Estimates for ideal, clean interfaces

[ML-predicted r2SCAN+rVV10] Te₂O₅(100) on an Y₂SiO₅(111̄) substrate: interfacial work of separation = 1.5 J m-2
[ML-predicted r2SCAN+rVV10] NbAs₂(201̄) on a MoB(001) substrate: interfacial work of separation = 2.4 J m-2
[ML-predicted r2SCAN+rVV10] NbRu(101) on a Cu(110) substrate: interfacial work of separation = 3.8 J m-2
[ML-predicted r2SCAN+rVV10] Li₃TaO₄(001) on a Cu₂ZnGeTe₄(001) substrate: interfacial work of separation = 0.8 J m-2